{"compound": "MnSnSO6", "space_group": "P-31c", "method": "ML-DFT-HSE06", "electronic polarisability [Å³ per formula unit]": 10.9}
{"compound": "RbGaTiO4", "space_group": "Cm", "method": "ML-DFT-HSE06", "electronic polarisability [Å³ per formula unit]": 11.5}
{"compound": "Cs6BeCd9S13", "space_group": "Ibam", "method": "ML-r2SCAN and r2SCAN+rVV10", "electronic polarisability [Å³ per formula unit]": 79}
{"compound": "CsUCl6", "space_group": "R-3", "method": "ML-r2SCAN+U and HSE06", "electronic polarisability [Å³ per formula unit]": 23.1}
{"compound": "Ca4Yb2In2SbBr11", "space_group": "Imm2", "method": "ML-DFT-HSE06", "electronic polarisability [Å³ per formula unit]": 72}
{"compound": "YTlFe8Mo8O36", "space_group": "P21", "method": "ML-r2SCAN+U and HSE06", "electronic polarisability [Å³ per formula unit]": 55.4}
{"compound": "ScNbS4", "space_group": "P-1", "method": "ML-r2SCAN and r2SCAN+rVV10", "electronic polarisability [Å³ per formula unit]": 21.9}
{"compound": "Gd10Mo3O24", "space_group": "C2", "method": "ML-DFT-r2SCAN", "electronic polarisability [Å³ per formula unit]": 67.0}
{"compound": "SrAg2TiS4", "space_group": "I222", "method": "ML-DFT-HSE06", "electronic polarisability [Å³ per formula unit]": 29.2}
{"compound": "LaCa2H7", "space_group": "P41212", "method": "ML-DFT-HSE06", "electronic polarisability [Å³ per formula unit]": 14.9}
{"compound": "Rb2Pt3S4", "space_group": "Fmmm", "method": "ML-r2SCAN and r2SCAN+rVV10", "electronic polarisability [Å³ per formula unit]": 32.7}
{"compound": "La3YSiS7", "space_group": "P63", "method": "ML-DFT-r2SCAN", "electronic polarisability [Å³ per formula unit]": 48.4}